ML-hybrid DFT (HSE06) predicts that BiSbO4(301) [No. 15] (from the bulk band edges) has an E_vac − E_VBM of 8.12 eV.

ML-r2SCAN+U gives SrNi2In8O15 [No. 36] a mh of 8.8 mₑ.

ML-r2SCAN+rVV10 with HSE06 band edges gives monolayer MoS2 on Hf(10-10) (remark: this method failed a lab check) a Schottky barrier Φn of 0.98 eV.

ML-r2SCAN+rVV10 gives C2H14N6O6P2Be [Fdd2] a modulus of elasticity in shear of 11.6 GPa.

ML-r2SCAN+rVV10 predicts that amorphous Si82Hf18 oxide (remark: a learned potential made the glass) has a density of 3.25 g cm⁻³.

ML-BEEF-vdW, on RPBE's structures predicts that SrZnOS(331) [No. 225] has a CO adsorption energy (BEEF-vdW) of -0.48 eV.

ML-r2SCAN with HSE06 band edges gives Al replacing Be (Al_Be) in BeTe [No. 186] (under the most favorable growth conditions for the defect) (remark: further charges may be stable) an E_form (EF at midgap) of 0.88 eV.

ML-DFT (r2SCAN) gives Au and V on each other's sites in VAu2 [No. 71] (charge: 0) a defect formation energy E_form of a closely spaced antisite pair of 1.18 eV.

an ML model of the study of adsorption in HSE06 (starting from r2SCAN+rVV10's structures) predicts that Bi8I16Br7F(001) [No. 12] has a CO adsorption energy (HSE06) of -0.04 eV.

ML-hybrid DFT (HSE06) predicts that Se replacing P (Se_P) in AlGeP [No. 156] (remark: further charges may be stable) has a (0/+) charge transition level above the VBM of 1.25 eV.

ML-r2SCAN+rVV10 predicts that Pnma PdSi(101) on Fm-3m Cu(110), fit 4 (remark: this method failed a lab check) has an ideal work of separation (W_sep) of 3.01 J m-2.

an ML model of a dielectric-dependent hybrid + spin-orbit coupling gives the junction between PbSnO3 and K0.5Ag0.5Ta0.5Sb0.5O3 grown on SrTi0.75Ge0.25O3(001) (remark: this method failed a lab check) a valence-band edge of PbSnO3 above that of K0.5Ag0.5Ta0.5Sb0.5O3 of 0.63 eV.